CdAs$_{2}$ (100) (I4$_{1}$22) with a LaMg$_{2}$ (100) (Fd$\bar{3}$m) overlayer / ML-r²SCAN+rVV10 (remark: this method failed a lab check) / interfacial work of separation 2.1 J/m2
CuGaO$_{2}$ (01$\bar{1}$2) (R$\bar{3}$m) with a Ba$_{2}$ZnAs$_{2}$ (010) (Ibam) overlayer / ML-r²SCAN+rVV10 (remark: this method failed a lab check) / interfacial work of separation 0.8 J/m2
LaOF (100) (P4/nmm) with a ZnO (11$\bar{2}$0) (P6$_{3}$mc) overlayer / ML-r²SCAN+rVV10 (remark: this method failed a lab check) / interfacial work of separation 1.3 J/m2
I4/mmm Y2BiO2(101) on I41md NbP(001), fit 2 / ML-r²SCAN+rVV10 (remark: this method failed a lab check) / interfacial work of separation 2.3 J/m2
GeTe (11$\bar{2}$0) (R3m) with a CeO$_{2}$ (111) (Fm$\bar{3}$m) overlayer / ML-r²SCAN+rVV10 (remark: this method failed a lab check) / interfacial work of separation 0.6 J/m2
Ti$_{3}$Al (0001) (P6$_{3}$/mmc) with a CdSe (110) (F$\bar{4}$3m) overlayer / ML-r²SCAN+rVV10 (remark: this method failed a lab check) / interfacial work of separation 2.2 J/m2
K$_{2}$O (110) (Fm$\bar{3}$m) with a Ca$_{3}$WO$_{6}$ (010) (P2$_{1}$/c) overlayer / ML-r²SCAN+rVV10 (remark: this method failed a lab check) / interfacial work of separation 1.2 J/m2
SmOF (001) (P4/nmm) with a Pb (100) (Fm$\bar{3}$m) overlayer / ML-r²SCAN+rVV10 (remark: this method failed a lab check) / interfacial work of separation 0.4 J/m2
V$_{2}$O$_{5}$ (001) (P2$_{1}$/m) with a ZnO (10$\bar{1}$0) (P6$_{3}$mc) overlayer / ML-r²SCAN+rVV10 (remark: this method failed a lab check) / interfacial work of separation 0.4 J/m2
ScPt (111) (Pm$\bar{3}$m) with a WC (10$\bar{1}$0) (P$\bar{6}$m2) overlayer, lattice match 4 / ML-r²SCAN+rVV10 (remark: this method failed a lab check) / interfacial work of separation 3.5 J/m2
HfSiO$_{4}$ (100) (I4$_{1}$/amd) with a ZrGe (001) (Pnma) overlayer, lattice match 2 / ML-r²SCAN+rVV10 (remark: this method failed a lab check) / interfacial work of separation 1.1 J/m2
In$_{6}$S$_{7}$ (101) (P2$_{1}$/m) with an AlSb (110) (F$\bar{4}$3m) overlayer, lattice match 2 / ML-r²SCAN+rVV10 (remark: this method failed a lab check) / interfacial work of separation 0.7 J/m2
AlGaAs$_{2}$ (001) (P$\bar{4}$m2) [zincblende (100)] with a Ta$_{4}$N$_{5}$ (100) (I4/m) overlayer / ML-r²SCAN+rVV10 (remark: this method failed a lab check) / interfacial work of separation 1.5 J/m2
SrZrO$_{3}$ (001) (Pnma) with a Zr$_{9}$S$_{2}$ (110) (I4$_{1}$/amd) overlayer / ML-r²SCAN+rVV10 (remark: this method failed a lab check) / interfacial work of separation 2.1 J/m2
ScB$_{2}$ (11$\bar{2}$0) (P6/mmm) with a LaGa$_{2}$ (10$\bar{1}$2) (P6/mmm) overlayer / ML-r²SCAN+rVV10 (remark: this method failed a lab check) / interfacial work of separation 2.7 J/m2
P4/mmm Ba2Nb5O9(001) on I4/mmm SnF4(001) / ML-r²SCAN+rVV10 (remark: this method failed a lab check) / interfacial work of separation 1.9 J/m2